These calculated values have been blurred a little, so none is exact

| Crystal | System | Theory | ΔEm ([1 0 0] direction) [eV] |
|---|---|---|---|
| polar orthorhombic HfO₂ | migration of the K interstitial, q=+1 | approximate r2SCAN meta-GGA | 0.91 |